Estimates, from a fitted model

For each compound: ML-estimated thermal conductivity λ [W/(m K)]; ML-estimated volume per atom [Å³]; ML-estimated melting point [K]; ML-estimated bulk modulus [GPa]; ML-estimated hardness H [GPa]
aluminum silver fluoride (Al3AgF10) is 2.8 11.80 1004 74 5.1
Cs2Ba2Zr3O9 is 1.8 17.28 2027 89 6.4
Ba3(SbO4)2 is 2.1 16.35 1935 75 3.89
Ca-La-Bi compound Ca2.8La1.2Bi3 is 1.4 33.0 1639 41.6 2.00
Sn-W compound Sn2W is 14 20.4 1546 127 4.08
zirconium nickel phosphide (Zr3Ni3P4) is 7.6 14.34 1945 171 10.4
Gd10Cs3C4F21 is 1.4 16.79 1506 65 4.81
Mg2Ge0.3Si0.7 is 4.0 21.4 1347 54 5.4
NbBiFe is 10 18.41 1560 141 4.98
Fe2.7Ni0.2GeTe2 is 3.3 18.57 1095 46.2 3.40
FeH8I4S2O12F6 is 1.3 13.74 452 19.2 1.40
Te0.92PbO0.08 is 1.5 32.2 1137 41.8 0.405
NdFe4Se12 is 1.7 20.8 1197 60 3.00
DyOs4As2 is 6.9 16.18 2050 213 7.5
NbCu3S1.74Se2.26 is 2.8 21.4 1329 41.8 3.39
lithium terbium telluride (LiTbTe2) is 1.4 28.8 1563 33.6 1.55
Ni3Se2.6O1.4 is 9 14.78 1140 89 3.24
In0.8Yb1.2Si2O7 is 4.3 12.23 2051 155 11.1
SrBa(CO3)2 is 1.3 13.92 1347 54 2.88
SrS2O5 is 2.0 15.26 800 29.7 2.38
Nb0.85Ta0.15C0.982 is 48 10.99 3679 307 18.0
Ag2Te2O7 is 3.3 13.31 946 90 3.35
Ba0.42Sr0.58GeO3 is 2.0 15.23 1622 79 5.8
Mo0.981P0.2B1.8 is 31 9.28 2485 277 22.9
GeSn3S8 is 2.2 25.4 982 20.1 2.08
Y2GeCO7 is 2.5 11.75 1618 138 7.1
YbMn2Bi2 is 2.9 28.0 1157 39.2 1.78
GeSb2 is 9 27.1 802 40.2 1.93
FeZn3Br6Cl2 is 1.2 27.7 649 17.6 0.96
nickel tin oxide (Ni3SnO) is 14 12.10 1336 149 4.17
HfGeS4 is 2.1 21.8 1396 43.8 3.42
BrP2 (P21/c) is 3.7 26.9 538 12.3 1.62